Surrogate-model predictions

Compound, Method, Remark, W_sep [J/m2]
tetragonal InGaAs2(112) [zincblende (110)] grown on tetragonal CuGaS2(101), estimated r2SCAN+rVV10, -, 0.77
C49 ZrSi2(001) grown on orthorhombic Al4CO4(010), estimated r2SCAN+rVV10, this method failed a lab check: work of separation, 0.97
trigonal Te(10-10) grown on hexagonal SrAgP(10-14), estimated r2SCAN+rVV10, -, 1
cubic LaPd3(100) grown on α-Po(100), estimated r2SCAN+rVV10, -, 1.88